Estimated by a model fitted to DFT

4H-SiC [P63mc], nearest-neighbour configuration of interstitial O and Fe on the Si sublattice by ML-predicted HSE06 → charge-conserving binding energy for Fe_Si(0) + O_i(+1) → Fe_Si–O_i(+1) 1.11 eV
Si2N2O [Cmc21], Te at a N site paired with a Si vacancy by estimated HSE06 → Fermi-level-dependent binding energy at the valence band's top 4.92 eV
low quartz (SiO2), vacancy of Si next to interstitial K by ML-HSE06 → binding energy when E_F lies at the valence band's top 1.13 eV
wurtzite AlN [P63mc], complex of As on the N site and an Al interstitial by ML-estimated HSE06 → binding energy of the neutral pair 0.71 eV
baddeleyite-type HfO2, complex of the Zr_Hf substitutional defect and the Ag-on-Hf substitution at nearest-neighbour separation by ML-HSE06 → binding energy with pair and constituents neutral 0.04 eV
cuprite Cu2O, V_Cu defect as a nearest neighbour of substitutional Y on the Cu site by surrogate HSE06 → binding energy of the pair in charge state +1 1.83 eV
monoclinic ZrO2, substitutional Ba on the Zr sublattice paired with a H interstitial by estimated HSE06 → binding energy associated with Ba_Zr(-2) + H_i(+1) → Ba_Zr–H_i(-1) 0.71 eV
wurtzite BeO, nearest-neighbour pair of a single Cr interstitial and a single Ag atom replacing Be by ML-predicted HSE06 → binding energy with the Fermi level at the conduction band's bottom -0.2 eV
c-Si, interstitial Co next to interstitial Fe by ML-HSE06 → binding energy when E_F lies at the valence band's top -0.18 eV
HfSiO4 [I41/amd], Fe substituting for Si paired with Ta in place of one Si atom by ML-HSE06 → binding energy for Fe_Si(-1) + Ta_Si(+1) → Fe_Si–Ta_Si(0) 0.46 eV
diamond, single N interstitial with interstitial Cu as its nearest neighbour by ML-predicted HSE06 → binding energy (positive if they attract) (between neutral defects) 3.62 eV
ZB GaAs, As on Ga's site next to interstitial Be by ML-predicted HSE06 → binding energy (positive if they attract) (As_Ga(0) + Be_i(+2) → As_Ga–Be_i(+2)) 0.82 eV
β-Ga2O3, single Y atom replacing Ga directly beside Sn on the Ga sublattice by ML-predicted HSE06 → binding energy for Sn_Ga(+1) + Y_Ga(0) → Sn_Ga–Y_Ga(+1) -0.03 eV
wurtzite ZnO [P63mc], nearest-neighbour configuration of a single Mg atom replacing Zn and one Fe atom in place of a host Zn atom by ML-estimated HSE06 → defect-pair binding energy for Fe_Zn(+1) + Mg_Zn(0) → Fe_Zn–Mg_Zn(+1) 0.05 eV
bulk hexagonal BN, Co_i-Co_i complex by estimated HSE06 → equilibrium binding energy at the conduction band's bottom 0.86 eV
sapphire (Al2O3), In on Al's site next to Si on Al's site by surrogate HSE06 → binding energy with pair and constituents neutral 0.51 eV
wurtzite GaN [P63mc], Y substituting for Ga paired with Al occupying one Ga site at nearest-neighbour distance by surrogate HSE06 → binding energy for all-neutral constituents 0.03 eV
quartz-type GeO2, first-neighbour pair formed by a single Ga atom replacing Ge and a single Ag atom replacing Ge by estimated HSE06 → pair binding energy at total charge 0 1.27 eV
InGaZnO₄ (IGZO) [P2/m], Ge dopant on an In site next to the vanadium interstitial, chemically ordered alloy by surrogate HSE06 → binding energy (positive if they attract) (Ge_In(+1) + vanadium_i(+1) → Ge_In–vanadium_i(+2)) -0.01 eV
HfZrO4 [Pc], C_O-Zn_Hf pair, an ordered alloy by ML-HSE06 → reaction energy gain for C_O(+6) + Zn_Hf(-1) → C_O–Zn_Hf(+5) 2.86 eV
germanium, nearest-neighbor pair of Zn in place of one Ge atom and substitutional N on the Ge sublattice by surrogate HSE06 → binding energy (positive if they attract) (N_Ge(+1) + Zn_Ge(-2) → N_Ge–Zn_Ge(-1)) 1.41 eV
bixbyite In2O3, Zn-on-In substitution in the first coordination shell of S on the O sublattice by estimated HSE06 → binding energy (positive if they attract) (Fermi level at the conduction band's bottom) 0.66 eV
rock-salt MgO, Sb substituting for Mg and substitutional N on the O site side by side by surrogate HSE06 → binding energy with pair and constituents neutral 4.37 eV
zinc-blende SiGe, O_Ge-H_i complex, an ordered alloy by ML-estimated HSE06 → binding energy of the pair in charge state +1 2.01 eV